Machine-learning estimates (not first-principles results).

formula & symmetry & method & k-linear spin-splitting coefficient of the valence band [eV Å] \\
\hline
Ca3PdAs2 & Pnma & ML-r²SCAN with spin–orbit coupling & 0.0000 \\
BiBaLiO3 & Pnma & ML-r²SCAN with spin–orbit coupling & 0.0000 \\
SnTiZrSr3O9 & R-3m & ML-r²SCAN with spin–orbit coupling & 0.0000 \\
La2SrSO7 & P21/c & ML-r²SCAN with spin–orbit coupling & 0.0000 \\
CuScCaSe3 & Cmcm & ML-r²SCAN with spin–orbit coupling & 0.0000 \\
K2Li8Zn2AsI11 & P21 & ML-r²SCAN with spin–orbit coupling & 0.1175 \\
FeCo2GeS4 & Pmn21 & ML-r²SCAN with spin–orbit coupling & 0.0621 \\
MoCoBr6 & C2/m & ML-r²SCAN with spin–orbit coupling & 0.0000 \\
C18H11BF5NO & P-1 & ML-r²SCAN with spin–orbit coupling & 0.0000 \\
CdRb2K2P2 & R-3m & ML-r²SCAN with spin–orbit coupling & 0.0000 \\
PaBrCl6 & P-1 & ML-r²SCAN with spin–orbit coupling & 0.0000 \\
Sr6CaHgTe2As4 & P-1 & ML-r²SCAN with spin–orbit coupling & 0.0000 \\